# Neural-network predictions for possibly hypothetical materials

At the ML-r2SCAN+rVV10 with HSE06 band edges level, orthorhombic Mg₂SiO₄(101)/cubic KMnF₃(100) shows a valence offset (film less substrate) of -0.80 eV.
According to ML-r2SCAN+rVV10 with HSE06 band edges, tetragonal ZrO₂(101)/tetragonal CuInSe₂(110) has a valence offset (film less substrate) of -3.14 eV.
According to ML-r2SCAN+rVV10 with HSE06 band edges, monoclinic Ba₂TiO₄(001)/tetragonal CaWO₄(001) has a valence offset (film less substrate) of 1.69 eV.
According to ML-r2SCAN+rVV10 with HSE06 band edges, Fm-3m Na2S(111) on Immm Rb2PtS2(001) has a valence offset (film less substrate) of -0.98 eV.
At the ML-r2SCAN+rVV10 with HSE06 band edges level, cubic SrF₂(111)/cubic Cu₂O(110) shows a valence offset (film less substrate) of -4.95 eV.
At the ML-r2SCAN+rVV10 with HSE06 band edges level, monoclinic Y₂MoO₆(100)/rhombohedral ZnSnF₆(011̄2) shows a valence offset (film less substrate) of 3.40 eV.
At the ML-r2SCAN+rVV10 with HSE06 band edges level, Fm-3m LiCl(100) on P3121 Te(10-10) shows a valence offset (film less substrate) of -3.26 eV.
At the ML-r2SCAN+rVV10 with HSE06 band edges level, R-3m Cs2O(0001) on P4/nmm SrHBr(001) shows a valence offset (film less substrate) of 3.97 eV.
At the ML-r2SCAN+rVV10 with HSE06 band edges level, cubic ZnSe(110)/tetragonal K₂UO₄(001) shows a valence offset (film less substrate) of -0.31 eV.
According to ML-r2SCAN+rVV10 with HSE06 band edges, cubic NaBr(100)/orthorhombic MgNb₂O₆(100) has a valence offset (film less substrate) of 0.98 eV.
At the ML-r2SCAN+rVV10 with HSE06 band edges level, rhombohedral KLuS₂(0001)/hexagonal YSF(0001) shows a valence offset (film less substrate) of 2.52 eV.
At the ML-r2SCAN+rVV10 with HSE06 band edges level, tetragonal SnF₄(001)/cubic Ag₂MoO₄(110) shows a valence offset (film less substrate) of -4.59 eV.
According to ML-r2SCAN+rVV10 with HSE06 band edges, trigonal AgScSe₂(101̄2)/trigonal SiO₂(101̄0) has a valence offset (film less substrate) of 3.87 eV.
At the ML-r2SCAN+rVV10 with HSE06 band edges level, cubic NaCl(100)/orthorhombic GeF₂(100) shows a valence offset (film less substrate) of -0.46 eV.
At the ML-r2SCAN+rVV10 with HSE06 band edges level, cubic BaS(100)/tetragonal Bi₂O₂Te(112) shows a valence offset (film less substrate) of -1.17 eV.
At the ML-r2SCAN+rVV10 with HSE06 band edges level, orthorhombic LaScO₃(001)/cubic Cu₃TaS₄(110) shows a valence offset (film less substrate) of -1.44 eV.
At the ML-r2SCAN+rVV10 with HSE06 band edges level, cubic Cu₃TaTe₄(110)/rhombohedral Al₂O₃(011̄2) shows a valence offset (film less substrate) of 3.59 eV.
At the ML-r2SCAN+rVV10 with HSE06 band edges level, cubic Ba₂MgWO₆(110)/tetragonal AgGaTe₂(101) shows a valence offset (film less substrate) of -2.79 eV.
According to ML-r2SCAN+rVV10 with HSE06 band edges, monoclinic HfS₃(001)/rhombohedral Cr₂O₃(011̄2) has a valence offset (film less substrate) of 0.17 eV.
At the ML-r2SCAN+rVV10 with HSE06 band edges level, orthorhombic LaGaO₃(001)/monoclinic Lu₂WO₆(101), coincidence cell 2 shows a valence offset (film less substrate) of 0.39 eV.
According to ML-r2SCAN+rVV10 with HSE06 band edges, orthorhombic GeS(001)/monoclinic Zn₃Mo₂O₉(001) has a valence offset (film less substrate) of 2.29 eV.
According to ML-r2SCAN+rVV10 with HSE06 band edges, Pnma Sb2S3(101) on Fddd BaAu2P4(001) has a valence offset (film less substrate) of -0.94 eV.
At the ML-r2SCAN+rVV10 with HSE06 band edges level, cubic CaS(100)/cubic GaSb(110) shows a valence offset (film less substrate) of -1.71 eV.
According to ML-r2SCAN+rVV10 with HSE06 band edges, cubic Na₂S(111)/SnSe(010) (Cmcm) has a valence offset (film less substrate) of -1.36 eV.